At the ML-r2SCAN+rVV10 level, bilayer Bi2S3 (remark: this method failed a lab check) shows a separation energy per unit area of 0.271 J m-2.

According to ML-r2SCAN+rVV10, a stack of two CaRhSe4 monolayers (remark: this method failed a lab check) has a separation energy per unit area of 0.440 J m-2.

At the ML-r2SCAN+rVV10 level, bilayer BiSe2O5(OH) (remark: this method failed a lab check) shows a separation energy per unit area of 0.300 J m-2.

According to ML-r2SCAN+rVV10, bilayer Ga2AsI2 (remark: this method failed a lab check) has a separation energy per unit area of 0.216 J m-2.